Output of a DFT surrogate for materials that may not exist (not first-principles results)

With ML-r2SCAN, we obtain for Sc6Ti3InSi11 (#71) a bulk-to-shear modulus ratio of 1.4.

With ML-r2SCAN+rVV10, we obtain for Ca3Zr6Bi4Sb3P3 (#38) a reflectivity (633 nm) of 46 %.

With ML-r2SCAN, we obtain for NiBe16C15 (#8) an E_coh per atom of 5.6 eV atom⁻¹.

Calculations on SnRh2P2 (#164) with ML-r2SCAN yield an interband contribution to ε_2 at 1 eV of 26.